Machine-learning estimates, not calculations

Formula, Method, Remark, Result
NbRh3 (110)/LaRu2 (110), estimated r2SCAN+rVV10, -, work of interfacial separation 4.72 J/m2
Hf2Si (001)/RbN3 (001), estimated r2SCAN+rVV10, this method failed a lab check: work of separation, work of interfacial separation 3.45 J/m2
Mn2Au (001)/NbRu (111), estimated r2SCAN+rVV10, -, work of interfacial separation 4.06 J/m2
hexagonal GaN (10-10)/GaTe (20-1), estimated r2SCAN+rVV10, -, work of interfacial separation 0.32 J/m2
Ho (10-10)/Hf2Ge (112), estimated r2SCAN+rVV10, -, work of interfacial separation 3.09 J/m2
Ag3Sn (001)/Hf (10-10), estimated r2SCAN+rVV10, -, work of interfacial separation 2.76 J/m2
Hf (0001) deposited on K-terminated KMgF3 (001), estimated r2SCAN+rVV10, this method failed a lab check: a work of adhesion's change between two substrates, work of separation (WoS) 0.56 J/m2
Pm-3m YPt3(110) on Fd-3m ZnAl2S4(110), estimated r2SCAN+rVV10, this method failed a lab check: work of separation, work of interfacial separation 1.97 J/m2
Fe3Al (111)/CdAs2O6 (10-10), estimated r2SCAN+rVV10, this method failed a lab check: work of separation, work of interfacial separation 3.59 J/m2
ZrSi2 (010)/Ca2Ta2O7 (100), estimated r2SCAN+rVV10, this method failed a lab check: work of separation, work of interfacial separation 1.61 J/m2
Au (110)/Ac (111), estimated r2SCAN+rVV10, -, work of interfacial separation 3.17 J/m2
Al (111)/HfN (100), estimated r2SCAN+rVV10, -, work of interfacial separation 1.84 J/m2
Pm-3m SmRh(110) on P3221 SiO2(10-11), estimated r2SCAN+rVV10, this method failed a lab check: work of separation, work of interfacial separation 2.98 J/m2
MgCu2 (110)/KNdS2 (10-14), estimated r2SCAN+rVV10, this method failed a lab check: work of separation, work of interfacial separation 1.06 J/m2
TiSi (210)/RuGe (100), estimated r2SCAN+rVV10, this method failed a lab check: work of separation, work of interfacial separation 3.4 J/m2
Al (100)/Zr3Si (100), estimated r2SCAN+rVV10, -, work of interfacial separation 3.17 J/m2
ZrGe2 (021)/HfSi2 (021), estimated r2SCAN+rVV10, -, work of interfacial separation 2.99 J/m2
Bi (0001)/MgBr2 (0001), estimated r2SCAN+rVV10, this method failed a lab check: work of separation, work of interfacial separation 0.22 J/m2
YCu5 (10-10)/Pt (111), estimated r2SCAN+rVV10, -, work of interfacial separation 4.52 J/m2
Tc (10-11)/NiSi (001), estimated r2SCAN+rVV10, -, work of interfacial separation 4.69 J/m2
Rh (111)/GeSe (001), estimated r2SCAN+rVV10, this method failed a lab check: work of separation, work of interfacial separation 1.94 J/m2
NiAl (110) deposited on Li-terminated LiAlO2 (101), estimated r2SCAN+rVV10, this method failed a lab check: a work of adhesion's change between two substrates, work of separation (WoS) 0.88 J/m2
PrMg (110)/PrHg (111), estimated r2SCAN+rVV10, -, work of interfacial separation 1.77 J/m2
Ag (100)/Li2Se (110), estimated r2SCAN+rVV10, this method failed a lab check: work of separation, work of interfacial separation 0.78 J/m2
AlB2-type YSi2 (11-20)/ErAs (100), estimated r2SCAN+rVV10, -, work of interfacial separation 1.08 J/m2
P4/nmm CuMnAs(001) on Pnma Ni2Si(001), estimated r2SCAN+rVV10, -, work of interfacial separation 3.58 J/m2
TaSe3 (10-2)/tetragonal ZrO2 (100), estimated r2SCAN+rVV10, this method failed a lab check: work of separation, work of interfacial separation 0.58 J/m2
Ta2B (001)/Au (100), estimated r2SCAN+rVV10, -, work of interfacial separation 4.44 J/m2
Co2Si (101)/TaB (111), estimated r2SCAN+rVV10, -, work of interfacial separation 5.46 J/m2
CdF2 (111)/rhombohedral MoS2 (0001), estimated r2SCAN+rVV10, -, work of interfacial separation 0.3 J/m2
I4/m Nb4N5(001) on Pm-3m RuAl(100), estimated r2SCAN+rVV10, -, work of interfacial separation 3.77 J/m2
GaAs (100)/CoAl2O4 (100), estimated r2SCAN+rVV10, -, work of interfacial separation 1.91 J/m2